Machine-learning estimates, not calculations

When a film of bcc W(100) on WS2(0001) is calculated with estimated r²SCAN+rVV10 (remark: this method failed a lab check: work of separation), the work of separation is 1.7 J/m².
We ran estimated r²SCAN+rVV10 on Pt3Sn(111) on a LaGaO3(120) substrate (remark: this method failed a lab check: a work of adhesion's change between two substrates) and found that its work of separation is 1.3 J/m².